Formula  Space group  Method  Lowest plasmon frequency [eV]
Ti₈MnZn₂Fe₅Sn₆Ir₂  P1  ML-r2SCAN  17
Ir₃Ru₄Ge  Pmmm  ML-r2SCAN  20
Sr₂CuSn₃  Cm  ML-r2SCAN  12
TiNiRh₆  P4/mmm  ML-r2SCAN  9
Sr₂CuGe₃  Fmmm  ML-r2SCAN  13
Ba₈Sn₂Ge  C2/m  ML-r2SCAN  8
Y₈AsP₃Se₄  R3̄m  ML-r2SCAN  1
CrTi2O6  P-31m  ML-r2SCAN  7